Estimates from a network trained on simulations for real and hypothetical materials

Calculations on SnGa₂La₂ (space group Cmcm) with ML-r2SCAN meta-GGA yield a total solar absorptance of an opaque surface of 50.3 %. With ML-r2SCAN+rVV10, we obtain for Rb₂Si₄O₉ (space group P-62m) an estimated volume deformation potential of the band gap aV of -6.35 eV. Calculations on IrLuSe₂F₂ (space group P3m1) with ML-r2SCAN+rVV10 yield a c-axis electron effective mass of 2.07 mₑ. With ML-r2SCAN+rVV10, we obtain for Re₄Rb₈Cl₁₅O₄F₅ (space group R3m) an electron effective mass for density of states calculations of 15.0 mₑ. Calculations on magnesium dichloride (MgCl₂) (space group P222₁) with ML-r2SCAN+U+rVV10 yield a cell volume per atom of 22.8 A^3/atom. Calculations on AlSrSiH (space group P3m1) (at 300 K) with ML-r2SCAN meta-GGA yield a phonon thermal conductivity parallel to c of 7.3 W/mK. Calculations on Ag21Sn28Mo5Pd14W4 (space group P21/m) with ML-r2SCAN meta-GGA yield a largest intraband plasma frequency of 3.33 eV. Calculations on NiCoGa₂LaSr (space group Cm) with ML-r2SCAN meta-GGA yield an absorptive part of the interband relative permittivity at 2 eV of 16.4. With ML-r2SCAN meta-GGA, we obtain for AcAsO3 (space group P21/m) a frequency of the most intense IR-active phonon of 550 cm-1. Calculations on IrZnBe₂O₆ (space group R-3m) with ML-r2SCAN meta-GGA yield a calculated density of 6.41 g/cm³. With ML-r2SCAN meta-GGA, we obtain for IrSiAsP (space group Pm) a largest shear piezoelectric modulus d of 1.21 pC/N. With ML-r2SCAN+rVV10, we obtain for SrSnMnSe3 (space group Pnma) an energy of zero-point lattice vibrations of 22.4 meV atom⁻¹. With ML-r2SCAN meta-GGA, we obtain for RhSc (space group Cmcm) a first moment of the normalized phonon density of states of 167 cm-1. With ML-r2SCAN meta-GGA, we obtain for Ag₃Rb₄O₂ (space group P321) a calculated density of 4.46 g/cm³. With ML-r2SCAN+rVV10, we obtain for PtInS4 (space group P3) an atomisation energy per atom of 3.98 eV/atom. Calculations on Ca₂Sc₂B₄O₁₁ (space group C2/c) with ML-r2SCAN + spin-orbit coupling yield a spin splitting of the conduction band of 0.0 meV.